Surrogate-model predictions

1. P63/mmc ZrNi3(10-10) on Pm-3m LaPd3(111): ML-r2SCAN+rVV10 work of separation (WoS) 3.26 J/m2
2. Cmcm BaPd(010) on Fm-3m NaF(100): ML-r2SCAN+rVV10 (remark: this method failed a lab check: work of separation) work of separation (WoS) 0.33 J/m2
3. Fm-3m Pb(100) on I4/mmm Sr2ZnN2(001): ML-r2SCAN+rVV10 (remark: this method failed a lab check: work of separation) work of separation (WoS) 0.68 J/m2
4. I4/mmm Ba2ZrO4(001) on R-3m Sr2NI(0001): ML-r2SCAN+rVV10 work of separation (WoS) 0.21 J/m2
5. P6_422 TaSi2(10-11) on P4_12_12 TeO2(100): ML-r2SCAN+rVV10 (remark: this method failed a lab check: work of separation) work of separation (WoS) 1.53 J/m2
6. ScB2(10−11)/Cr(110) interface: ML-r2SCAN+rVV10 (remark: this method has passed no lab check, and failed one on pairs that react) interfacial cleavage energy 3.72 J/m2
7. Cmcm Zr3AlN(021) on P312 SrGeTeO6(11-20): ML-r2SCAN+rVV10 (remark: this method failed a lab check: work of separation) work of separation (WoS) 4.3 J/m2
8. Pm-3m BaMoO3(111) on P-3m1 La2O3(0001): ML-r2SCAN+rVV10 (remark: this method failed a lab check: work of separation) work of separation (WoS) 1.22 J/m2
9. Pm-3m NbRh3(100) on Pm-3m Ba3SnO(100): ML-r2SCAN+rVV10 work of separation (WoS) 2.54 J/m2
10. R-3m Sb(01-15) on I222 Ag2BaSnSe4(010): ML-r2SCAN+rVV10 (remark: this method failed a lab check: work of separation) work of separation (WoS) 0.32 J/m2
11. Pbcn MgTe2O5(001) on F-43m InP(110): ML-r2SCAN+rVV10 work of separation (WoS) 0.44 J/m2
12. P-3m1 Pr2O3(01-11) on I4/mmm Bi2O2Te(101): ML-r2SCAN+rVV10 work of separation (WoS) 1.11 J/m2
13. Ta-ended TaB2(0001)/Pt3Sn(111) interface: ML-r2SCAN+rVV10 (remark: this method has passed no lab check, and failed one on pairs that react) interfacial cleavage energy 4.72 J/m2
14. Fm-3m Au(111) on P63mc ZnO(11-20): ML-r2SCAN+rVV10 (remark: this method failed a lab check: work of separation) work of separation (WoS) 1.12 J/m2
15. P6_3/mmc Co(0001) on R-3m KLuS2(10-11): ML-r2SCAN+rVV10 (remark: this method failed a lab check: work of separation) work of separation (WoS) 1.04 J/m2
16. P63/mmc Dy(10-10) on P-3m1 SrMg2N2(10-11): ML-r2SCAN+rVV10 (remark: this method failed a lab check: work of separation) work of separation (WoS) 1.44 J/m2
17. P4/mmm PdHg(101) on Cmc2_1 Rb2Se3(110): ML-r2SCAN+rVV10 (remark: this method failed a lab check: work of separation) work of separation (WoS) 0.63 J/m2
18. Im-3m K(100) on P-1 HfZrO4(101) [baddeleyite (-101)]: ML-r2SCAN+rVV10 (remark: this method failed a lab check: work of separation) work of separation (WoS) 0.72 J/m2
19. B-ended W2B(001)/Mo(110) interface: ML-r2SCAN+rVV10 (remark: this method has passed no lab check, and failed one on pairs that react) interfacial cleavage energy 5.4 J/m2
20. P6_3/mmc NiAs(10-10) on Pbca PdSe2(001): ML-r2SCAN+rVV10 (remark: this method failed a lab check: work of separation) work of separation (WoS) 0.45 J/m2
21. P-3m1 CaZn2As2(10-11) on Pnma CuSbS2(001): ML-r2SCAN+rVV10 work of separation (WoS) 0.6 J/m2
22. Pm-3m ErMg(100) on P6_3/mmc Dy(10-10): ML-r2SCAN+rVV10 work of separation (WoS) 2.17 J/m2
23. Fd-3m Ca2Ta2O7(100) on Pa-3 MgTe2(100): ML-r2SCAN+rVV10 work of separation (WoS) 1.05 J/m2
24. Pbam Ru5Si3(100) on Cmcm CaAg(010): ML-r2SCAN+rVV10 work of separation (WoS) 2.83 J/m2
25. I4/m Ti5Te4(100) on P63/mmc Tl(10-11): ML-r2SCAN+rVV10 work of separation (WoS) 0.54 J/m2
26. P63/mmc Zr(10-10) on Ccce AuSn4(110): ML-r2SCAN+rVV10 work of separation (WoS) 2.84 J/m2
27. I4/mmm SrGa4(112) on Pm-3m YZn(100): ML-r2SCAN+rVV10 work of separation (WoS) 2.06 J/m2
28. Fm-3m Pt(110) on P6/mmm HfB2(10-11): ML-r2SCAN+rVV10 work of separation (WoS) 4.75 J/m2
29. P3221 SiO2(10-10) on Pnma BaI2(101): ML-r2SCAN+rVV10 work of separation (WoS) 0.68 J/m2
30. Ti-ended CaTiO3(010)/In(101) interface: ML-r2SCAN+rVV10 (remark: this method failed a lab check: a work of adhesion's change between two substrates) interfacial cleavage energy 0.61 J/m2
31. R-3c LaAlO3(10-14) on Cmcm TlI(010): ML-r2SCAN+rVV10 work of separation (WoS) 0.49 J/m2
32. P-3m1 Co2AlSi2(11-20) on Pmn2_1 Ag3PS4(100): ML-r2SCAN+rVV10 (remark: this method failed a lab check: work of separation) work of separation (WoS) 1.06 J/m2